Rough figures, taken from calculations and perturbed at random

Fluorine replacing a nitrogen atom beside carbon on the gallium site in wurtzite GaN was studied in approximate HSE06, where its fixed-charge binding energy for C_Ga(+1) + F_N(+1) → C_Ga–F_N(+2) equals 1.66 eV.
Within approximate HSE06, a Si_Hf substitution paired with an extra, interstitial O atom in HfZrO4 (space group Pc) (an ordered alloy) is found to have a binding energy, neutral complex from neutral partners of 0.74 eV.
Within approximate HSE06, the nearest-neighbour pair of the Zn_Ga substitutional defect and a single In atom replacing Ga in zinc-blende GaAs (space group F-43m) is found to have a binding energy for E_F pinned at mid-gap of 0.02 eV.
Within approximate HSE06, a complex of Cl in place of one O atom and a N atom occupying an O site in monoclinic ZrO2 (space group P21/c) (remark: the host may rearrange around Cl_O–N_O(+2)) is found to have a binding energy for Cl_O(+1) + N_O(+1) → Cl_O–N_O(+2) of 0.47 eV.